ML-r2SCAN+rVV10 predicts that a-(Al₂O₃)₀.₃₇₉(SiO₂)₀.₅₃₈(WO₃)₀.₀₈₃ (remark: a learned potential made the glass) has a Young's modulus of 93 GPa.
ML-r2SCAN+rVV10 predicts that amorphous Nb89P11 oxide (remark: a learned potential made the glass) has a Young's modulus of 61 GPa.
ML-r2SCAN+rVV10 gives a-Si₀.₅₉Al₀.₂₄Zr₀.₁₇O₀.₇₅₂N₀.₇₅₂ (remark: a learned potential made the glass) a Young's modulus of 161 GPa.
ML-r2SCAN+rVV10 predicts that a-B₂₅N₇₅ (at.%, mass density 2.083 g cm⁻³) (remark: a learned potential made the glass) has a Young's modulus of 133 GPa.
ML-r2SCAN+rVV10 predicts that a-(SnO₂)₀.₈₀₆(Ga₂O₃)₀.₀₇₅(ZnO)₀.₁₁₈ (remark: a learned potential made the glass) has a Young's modulus of 127 GPa.
ML-r2SCAN+rVV10 gives a-Co₆C₈₁N₁₃ (mass density 2.510 g cm⁻³) (remark: a learned potential made the glass) a Young's modulus of 321 GPa.
ML-r2SCAN+rVV10 predicts that amorphous Sn27S44Se29 (remark: a learned potential made the glass) has a Young's modulus of 21.4 GPa.
ML-r2SCAN+rVV10 gives a-(HfO₂)₀.₈(ZrO₂)₀.₁₂(TiO₂)₀.₀₈ (remark: a learned potential made the glass) a Young's modulus of 147 GPa.